ML-hybrid DFT (HSE06) gives Zn on Ga's site in GaAlN2 (space group I-42d) (remark: further charges may be stable) a (-/0) thermodynamic transition level above the valence band edge of 0.7 eV. ML-r²SCAN with HSE06 band edges predicts that Te-site Sn in BeMgTe2 (space group Pmn21) (remark: further charges may be stable) has a (-/0) thermodynamic transition level above the valence band edge of 1.4 eV. ML-hybrid DFT (HSE06) predicts that Se-site N in AgSe4Tl (space group P212121) (remark: further charges may be stable) has a (-/0) thermodynamic transition level above the valence band edge of 0.5 eV. ML-hybrid DFT (HSE06) gives Al on P's site in CdIn4P4Se (space group R3m) (remark: further charges may be stable) a (-/0) thermodynamic transition level above the valence band edge of 0.6 eV. ML-hybrid DFT (HSE06) predicts that the S vacancy in NaS3SiSr3 (space group P-1) (remark: further charges may be stable) has a (-/0) thermodynamic transition level above the valence band edge of 2.2 eV. ML-hybrid DFT (HSE06) gives Hf-site Al in H6Hf2Te (space group C2/c) (remark: further charges may be stable) a (-/0) thermodynamic transition level above the valence band edge of 0.2 eV. ML-r²SCAN+rVV10 with HSE06 band edges gives Mg-site Cu in CdMgTe2 (space group I-42d) (remark: further charges may be stable) a (-/0) thermodynamic transition level above the valence band edge of 0.7 eV. ML-r²SCAN with HSE06 band edges predicts that a native Ta interstitial in Na3Se4Ta (space group P-421c) (remark: further charges may be stable) has a (-/0) thermodynamic transition level above the valence band edge of 2.4 eV. ML-r²SCAN with HSE06 band edges gives O-site N in LaO6Rb3Sb2 (space group P-3m1) (remark: further charges may be stable) a (-/0) thermodynamic transition level above the valence band edge of 1.9 eV. ML-hybrid DFT (HSE06) predicts that Ta on Zr's site in H2Zr(SeO3)2F2 (space group Cmce) (remark: further charges may be stable) has a (-/0) thermodynamic transition level above the valence band edge of 4.3 eV. ML-r²SCAN+rVV10 with HSE06 band edges predicts that the Ag vacancy in Ag2AsCdSe3Te (space group Cm) (remark: further charges may be stable) has a (-/0) thermodynamic transition level above the valence band edge of 0.1 eV. ML-r²SCAN+rVV10 with HSE06 band edges gives S-site N in Ag3S2SbTe2 (space group Cmm2) (remark: further charges may be stable) a (-/0) thermodynamic transition level above the valence band edge of 0.2 eV.